ML-r²SCAN gives the (101) surface of ZnSiSb2 (space group I-42d) (from the bulk band edges) an ionization energy of 4.34 eV.
ML-r²SCAN predicts that Co2Si on Si(111), with segregated Sc has an interface energy of -0.11 J/m^2.
ML-r²SCAN gives amorphous P–Zr–O (16.2 at.% P, 14.4 at.% Zr and 69.4 at.% O) (remark: a learned potential made the glass) a static relative permittivity of 10.1.
ML-r²SCAN+rVV10 gives orthorhombic Ca$_{26}$Al$_{28}$Zn$_{2}$SbIr (space group Pmc2$_{1}$) a G of 32.0 GPa.
ML-r²SCAN predicts that amorphous FeCoB (atomic ratio Fe:Co:B = 85:7:8) (remark: a learned potential made the glass) has a density ρ of 7.60 g/cm3.
ML-r²SCAN+rVV10 predicts that triclinic Sn$_{2}$Hg$_{4}$SeS$_{3}$Cl$_{8}$ (space group P$\bar{1}$) has a formation energy per atom of -0.79 eV atom⁻¹.
ML-r²SCAN gives the Sn$_{3}$Pb/a-HfO$_{2}$ interface, interfacial oxygen 2 nm⁻² (remark: a learned potential made the glass) an unrelaxed work of adhesion of 1.54 J/m^2.
ML-r²SCAN+rVV10 predicts that amorphous Hf73Si16Ga11 oxide (remark: a learned potential made the glass) has an E of 130 GPa.
ML-HSE06 predicts that Ge-site Ga in cubic germanium(II) oxide (space group F$\bar{4}$3m) (remark: further charges may be stable) has a charge-state transition level (0/−1) referenced to the VBM of 0.90 eV.
ML-r²SCAN gives hexagonal HLuO$_{2}$ (space group P6$_{3}$) a static dielectric constant κ of 12.8.
ML-r²SCAN+rVV10 predicts that tetragonal Cu$_{11}$CoIn$_{4}$S$_{16}$ (space group P$\bar{4}$) has a formation energy per atom of -0.47 eV atom⁻¹.
ML-r²SCAN predicts that amorphous NbMgIr (atomic ratio Nb:Mg:Ir = 59:36:5) (remark: a learned potential made the glass) has a density ρ of 6.26 g/cm3.